Estimates, from a fitted model

# ML-estimated forbidden gap [eV]; ML-estimated thermal conductivity [W/(m K)]; ML-estimated bulk modulus K [GPa]
NaGdH2I6 (#225), 3.1 0.70 13
TbCd4Bi3O10, 2.7 1.05 80
Si0.98Sn0.02As2, 1.0 7.1 43
BiOBr0.86I0.14, 2.2 0.86 42
SSb, 1.3 1.44 27
Cd2EuS3, 2.3 1.97 55
Sr2Co0.94Zn0.06Ge2O7, 3.3 2.08 90
ZrSi0.96Ge0.04O4, 7.0 11.0 230